Machine-learning estimates (not simulated directly)

As3 Sb2 Sc3 (P6<sub>3</sub>/mmc, no. 194) by ML-r²SCAN => 33 component of the elastic stiffness tensor in Voigt notation 112 GPa
Ir12 Li1 Ti7 V16 (P4/mmm, no. 123) by ML-r²SCAN => absorptive part ε<sub>2</sub> of the interband dielectric function averaged from 800 to 2500 nm 50.0
trigonal ZrSe<sub>2</sub>(0001) on a cubic ZnS(100) substrate by ML-r²SCAN+rVV10 => interface dipole potential -0.27 eV
Cd1 P2 Sn1 (I-42d, no. 122), In substitutional on Cd, under the most favorable growth conditions for the defect by ML-r²SCAN+rVV10 with HSE06 band edges (remark: further charges may be stable) => charge-state 0 formation energy (E<sub>F</sub> at the VB maximum) 0.52 eV